ML-r²SCAN predicts that a magnesium atom occupying a gallium lattice site (Mg_Ga) in hexagonal GaN (P6₃mc, No. 186) (remark: further charges may be stable) has a transition level above valence band (0/-1) of 0.27 eV.
ML-r²SCAN predicts that rhombohedral Ca₃Pt₈Au (R3m, No. 160) has a shear modulus of 66 GPa.
ML-r2SCAN+rVV10 predicts that glassy K–Ag–Te–Se (22 at.% K, 5 at.% Ag, 29 at.% Te and 44 at.% Se) (remark: a learned potential made the glass) has a density of 4.91 g/cm³.
ML-r2SCAN+rVV10 predicts that tetragonal Ba₄Be₃(SeO₄)F₁₂ (P4̄, No. 81) has a shear modulus of 26.2 GPa.
ML-r²SCAN gives triclinic Li₂TaNb₃Ag₂O₁₂ (P1̄, No. 2) an energy of formation of -2.44 eV per atom.
ML-r²SCAN gives rhombohedral BeAlBON₂ (R3m, No. 160) a shear modulus of 200 GPa.
ML-r²SCAN predicts that monoclinic Tl₂Sc₃Te₆ (001) (C2/m, No. 12) has a surface energy of 0.13 J/m².
ML-r²SCAN predicts that DyAlO3 (Pnma) has a mean electron mass of 1.55 electron masses.
ML-r2SCAN with HSE06 band edges predicts that the c-BN (001)–IrSn interface (remark: this method failed a lab check) has an electron barrier of 3.61 eV.
ML-r²SCAN gives tetragonal Ca₂Pd₃AuZn₄ (P4̄m2, No. 115) a predicted band gap of 0.00 eV.
ML-HSE06 + SOC predicts that the interface of GaAsSb (Sb fraction 0.4375) with SiGe (Ge fraction 0.40625), (001) orientation, at the in-plane lattice constant of AlAs (remark: this method failed a lab check) has a hole barrier from the first layer into the second of 0.39 eV.
ML-r2SCAN with HSE06's shift gives glassy Zr₀.₇₁Na₀.₂W₀.₀₉Ox (remark: a learned potential made the glass; this method failed a lab check) a predicted Tauc gap of 4.53 eV.